Predictions of a model fitted to DFT for possibly hypothetical materials:

Formula	Space group	Case	Method	Remark	Result
Ho2GaSi2	C2/m	-	ML-r2SCAN meta-GGA	-	G-modulus 61 GPa
SiO2/HfO2 (amorphous, oxide dipole layer with Ra/Na = 75/25)	-	-	ML-r2SCAN meta-GGA	a learned potential made the glass; this method failed a lab check; the HfO2 is largely crystalline	V_t shift -1.38 V
Zr (zirconium)	Fm-3m, No. 225	Va(Zr)⁰, Zr-rich limit	ML-r2SCAN meta-GGA	-	energy of formation 2.0 eV
largely disordered Sc3Ni electrode on HfO2, interfacial oxygen 2 nm⁻²	-	-	ML-r2SCAN meta-GGA	a learned potential made the glass	unrelaxed work of separation 4.3 J/m2
Ir (111) [Fm-3m] grown on LaInO3 (110) [Pnma]	-	-	ML-r²SCAN+rVV10	this method failed a lab check	work per unit area to separate the interface into two free surfaces 1.7 J/m2
PbTb2Te4	P2/m	(001) surface	ML-r²SCAN+rVV10	4f levels left out	VBM depth below vacuum 4.6 eV
RbB4CN3	Cmcm, No. 63	for T = 300 K	ML-r2SCAN meta-GGA	-	isotopically pure lattice thermal conductivity 33 W/(m·K)
Sc2BiSb(0001) surface	R-3m, No. 166	-	ML-r2SCAN meta-GGA	-	work function 4.8 eV